# Predictions of a model fitted to DFT for materials that may not exist

formula, theory, remark, valence offset (film less substrate) [eV]
AgGaS2(110) [I-42d]/BaTiO3(110) [P4mm] interface, ML-r2SCAN+rVV10 with HSE06 band edges, -, 2.10
BeTe(110) [F-43m]/MoSe2(0001) [P6_3/mmc] interface, ML-r2SCAN+rVV10 with HSE06 band edges, -, -0.23
BiOI(001) [P4/nmm]/CaCl2(010) [Pnnm] interface, ML-r2SCAN+rVV10 with HSE06 band edges, -, 1.55
"SnS2(0001) [P-3m1]/KTbS2(0001) [R-3m] interface, fit 2", ML-r2SCAN+rVV10 with HSE06 band edges, 4f levels left out, -1.77
CdSe(11-20) [P6_3mc]/TeO3(01-12) [R-3c] interface, ML-r2SCAN+rVV10 with HSE06 band edges, -, 2.38
"F-43m LiZnN(110) on I4/mmm Ba2PbO4(110), fit 2", ML-r2SCAN+rVV10 with HSE06 band edges, -, 1.75
"Zr3GeO8(101) [I-42m]/GaPO4(10-10) [P3_121] interface, fit 3", ML-r2SCAN+rVV10 with HSE06 band edges, -, 2.50
"GaSe(0001) [P-6m2]/BaSnO3(110) [Pm-3m] interface, fit 2", ML-r2SCAN+rVV10 with HSE06 band edges, -, 2.17
"InGaN2(010) [Pmc2_1] [wurtzite (10-10)]/CuGaSe2(101) [I-42d] interface, fit 2", ML-r2SCAN+rVV10 with HSE06 band edges, -, -0.79
"KPrTe2(0001) [R-3m]/ZnSiO3(110) [C2/c] interface, fit 2", ML-r2SCAN+rVV10 with HSE06 band edges, 4f levels left out, 4.95
GeO2(110) [P4_2/mnm]/BaTiO3(11-20) [R3m] interface, ML-r2SCAN+rVV10 with HSE06 band edges, -, -0.04
Ca5P3O12F(10-11) [P6_3/m]/PbS(100) [Fm-3m] interface, ML-r2SCAN+rVV10 with HSE06 band edges, -, -3.43
ZnSnP2(110) [I-42d]/FeSe2(001) [Pnnm] interface, ML-r2SCAN+rVV10 with HSE06 band edges, -, 0.09
Li2PdO2(001) [Immm]/Ba3P4(110) [Fdd2] interface, ML-r2SCAN+rVV10 with HSE06 band edges, -, -1.62
NaBr(100) [Fm-3m]/SrSe(100) [Fm-3m] interface, ML-r2SCAN+rVV10 with HSE06 band edges, -, -1.93
AlAs(110) [F-43m]/Al2TiO5(010) [Cmcm] interface, ML-r2SCAN+rVV10 with HSE06 band edges, -, 3.29
AlInAs2(100) [P-4m2] [zincblende (110)]/InGaO3(0001) [P6_3/mmc] interface, ML-r2SCAN+rVV10 with HSE06 band edges, -, 3.14
BaSrTi2O6(100) [I4mm] [perovskite (110)]/Ga2O3(01-12) [R-3c] interface, ML-r2SCAN+rVV10 with HSE06 band edges, -, 0.59
BiCuS2(001) [Pnma]/GeSe(001) [Pnma] interface, ML-r2SCAN+rVV10 with HSE06 band edges, -, -0.82
ZnGa2O4(100) [Fd-3m]/ZnSnAs2(100) [I-42d] interface, ML-r2SCAN+rVV10 with HSE06 band edges, -, -3.43
GaN(110) [F-43m]/CuGaS2(110) [I-42d] interface, ML-r2SCAN+rVV10 with HSE06 band edges, -, -1.14
HfSe3(10-1) [P2_1/m]/La2Si2O7(001) [P2_1/c] interface, ML-r2SCAN+rVV10 with HSE06 band edges, -, 3.02
CdBr2(0001) [P6_3mc]/Ta2O5(100) [C2/c] interface, ML-r2SCAN+rVV10 with HSE06 band edges, -, 0.93
Si(100) [Fd-3m]/Ca2Ga2O5(010) [Ima2] interface, ML-r2SCAN+rVV10 with HSE06 band edges, -, 2.81